Properties predicted by machine learning (not calculations):

At the ML-r2SCAN level, a RhSb/diamond (111) Schottky junction shows an interface energy of 3.93 J/m2. According to ML-r²SCAN+rVV10, the Ir (001)/PbF$_{2}$ (110) interface (remark: this method failed a lab check) has an ideal work of separation of 0.86 J/m2. According to ML-r2SCAN, Bi$_{3}$Cu deposited on amorphous HfO$_{2}$ (remark: a learned potential made the glass) has an unrelaxed work of separation of 0.20 J/m2. At the ML-r2SCAN level, SrLa2Zn11Au in I4/m shows a ΔH$_{f}$ of -0.35 eV/atom.